Calculated results with some random noise added

Formula  Symmetry  System  Functional  Remark  Result
baddeleyite-type HfO2  -  interstitial H atom paired with Sc at the Hf position  approximate HSE06  -  E(+1/0) - E_VBM 0.12 eV
GaAs  -  V_As-mediated Te_As diffusion, doubly negative  approximate HSE06  -  energy barrier for three-dimensional migration 3.59 eV
low quartz (SiO2)  -  Mg at the Si position paired with Mg at the Si position  approximate HSE06  Mg_Si–Mg_Si can rearrange into a lower defect  Eb (positive = bound) for EF = Ev + Eg/2 -0.27 eV
3C-SiC  No. 216  B at the Si position paired with Al at the Si position  approximate HSE06  -  E(-1/-2) - E_VBM 1.22 eV
HfZrO4  Pc  La on Hf's site next to Ta on Hf's site, an ordered alloy  approximate HSE06  some electrons of La_Hf–Ta_Hf(-4) may be the host's own; some electrons of Ta_Hf(-3) may be the host's own  Eb (positive = bound) for La_Hf (q = -1) + Ta_Hf (q = -3) -> (La_Hf–Ta_Hf) (q = -4) -0.39 eV
wurtzite GaN  P63mc  F on N's site next to In on Ga's site  approximate HSE06  -  E(+2/0) - E_VBM 2.62 eV
diamond cubic Si  Fd-3m  Au on Si's site next to interstitial C  approximate HSE06  Au_Si–C_i can rearrange into a lower defect  Eb (positive = bound) for Au_Si (q = -1) + C_i (q = -1) -> (Au_Si–C_i) (q = -2) 1.84 eV
corundum (Al2O3)  -  Y at the Al position paired with C at the O position  approximate HSE06  -  Eb (positive = bound) for EF = Ev + Eg/2 0.37 eV
anatase TiO2  No. 141  V_O-mediated S_O diffusion, doubly positive  approximate r2SCAN  -  energy barrier for three-dimensional migration 1.76 eV
β-Ga2O3  No. 12  V_O-mediated S_O diffusion, net charge 0  approximate HSE06  -  barrier to migration in the [0 1 0] direction 3.7 eV
InGaZnO4  P2/m  Al on Zn's site next to a vacancy of Ga, an ordered alloy  approximate HSE06  Al_Zn–v_Ga(-2) can rearrange into a lower defect; Al_Zn–v_Ga can rearrange into a lower defect; v_Ga can rearrange into a lower defect  Eb (positive = bound) for Al_Zn (q = +1) + V_Ga (q = -3) -> (Al_Zn–V_Ga) (q = -2) 0.81 eV
baddeleyite (ZrO2)  -  La at the Zr position paired with Ge at the Zr position  approximate HSE06  -  Eb (positive = bound) for Ge_Zr (q = -2) + La_Zr (q = -1) -> (Ge_Zr–La_Zr) (q = -3) 0.06 eV